Ag(001) on ZrSi(210) (FeB structure) / ML-r²SCAN+rVV10 (remark: this method failed a lab check) / work of separation: 2.10 J/m²
ScCuBa$_{2}$Te$_{4}$ (P4/mmm, tetragonal) / ML-r2SCAN (remark: without LO-TO splitting) / highest zone-center phonon frequency: 214 cm⁻¹